About these data: all values are estimated by a machine-learned model of the named method and are neither calculated nor measured. Some random noise has been added.

For the relaxed work of separation for an interface holding carbon at 11.0 atoms per nm² between Sn(100) and Pd2Si(10-11) (Fe2P type) (remark: not checked against measurements), the ML-predicted r²SCAN value is about 0.83 J m-2.
The impurity-modified work of separation that ML-predicted r2SCAN+rVV10 assigns to a film of Pt3Sn(111) on MgF2(101) (rutile type) with 3.0e14 atoms/cm² of magnesium at the interface (remark: this method failed a lab check: a work of adhesion's change between two substrates) is 1.2 J m-2.
Within ML-predicted r2SCAN+rVV10, the work of separation (relaxed separated slabs minus the joined interface, per unit area, with the impurity on its preferred side) for the Pt(111)/B-ended TiB2(0001) (aluminium diboride type) stack with 5.4e14 boron atoms per square centimetre between the layers (remark: this method has passed no lab check, and failed one on pairs that react) comes to 4.1 J m-2.
This section concerns the Ni(111)/HfO2(001) (baddeleyite structure) interface with silicon at 0.40 monolayer coverage (remark: this method failed a lab check: a work of adhesion's change between two substrates), whose interfacial work of separation (both surfaces relaxed, impurity retained by the one that binds it more strongly) in ML-predicted r2SCAN+rVV10 is about 1.5 J m-2.
Based on ML-predicted r²SCAN, the relaxed film-substrate work of separation for the Pb(001)/LiNbO3(11-20) (lithium niobate type) junction incorporating oxygen at a coverage of 1.29 ML (remark: not checked against measurements) is estimated at 0.1 J m-2.
The work of separation obtained with ML-predicted r2SCAN+rVV10 for the CuZn(110)/TaN(001) (rock salt structure) stack with boron at 2/3 monolayer coverage between the layers (remark: this method has passed no lab check, and failed one on pairs that react) is 3.1 J m-2.
Using ML-predicted r²SCAN, we find that the interfacial work of separation (both surfaces relaxed, impurity retained by the one that binds it more strongly) for the Al(111)/B-ended AlB2(0001) (aluminium diboride type) boundary decorated with chlorine at a coverage of 0.62 ML (remark: not checked against measurements) is 0.6 J m-2.
Result for a film of Cr(110) on Na2O(111) (antifluorite type) with a sheet density of 4.8e14 nitrogen atoms per cm² at the interface (remark: this method failed a lab check: a work of adhesion's change between two substrates), ML-predicted r2SCAN+rVV10 level, relaxed adhesion energy (work per area to split the interface, minimized over which surface keeps the impurity): about 0.4 J m-2.
ML-predicted r²SCAN relaxed separation work (lower of the values for leaving the impurity on the film or on the substrate) for the interface between Ag(001) and CoSi2(111) (fluorite type) containing 6.1 atoms of chlorine per square nanometre (remark: not checked against measurements): 0.0 J m-2.
With exchange and correlation described by ML-predicted r²SCAN, the work of separation for the interface between W(110) and B-ended Mo2B(001) (CuAl2 type) containing 1.3e15 chlorine atoms per square centimetre (remark: not checked against measurements) is 1.1 J m-2.
Turning to Cu(111) on CaO(001) (rock salt type) with 8.8e14 nitrogen atoms per square centimetre between them (remark: this method failed a lab check: a work of adhesion's change between two substrates), the ML-predicted r2SCAN+rVV10 relaxed film-substrate work of separation amounts to 0.2 J m-2.
Result for Ag(001) on Ga2O3(100) (β-gallia structure) with manganese impurities at 4.3e14 cm⁻² between them (remark: not checked against measurements), ML-predicted r²SCAN level, relaxed film-substrate work of separation: 0.87 J m-2.
